Rough figures, taken from calculations and perturbed at random

| Compound | Space group | Case | Theory | Result |
|---|---|---|---|---|
| monoclinic ZrO2 | - | complex of one Y atom in place of a host Zr atom and Si at a site normally held by Zr at nearest-neighbour separation | approximate HSE06 | 0/-1 charge-state transition energy above the VBM 0.77 eV |
| alpha-Al2O3 | R-3c | C_O-Ga_Al complex | approximate HSE06 | 0/-1 ionization level above the VBM 3.04 eV |
| m-HfO2 | - | Ba on Hf's site next to W on Hf's site | approximate HSE06 | ε(-1/-2) referenced to the valence band edge 4.08 eV |
| diamond | - | first-neighbour pair formed by the H_i defect and the V_C defect | approximate HSE06 | thermodynamic +1/0 level above the valence band 0.16 eV |